Predictions of a model fitted to DFT for real and hypothetical materials (not simulated directly):

formula & space group & theory & conduction-electron spin splitting [meV] \\
\hline
triclinic Bi₂TeSe₅ & P1̄ & ML-r2SCAN+SOC & 0.0 \\
monoclinic In₂S₅ & C2/m & ML-r2SCAN+SOC & 0.0 \\
rhombohedral Ga(OH)₃ & R3̄ & ML-r2SCAN+SOC & 0.0 \\
Cs2Sr3I8 & C2/m & ML-r2SCAN+SOC & 0.0 \\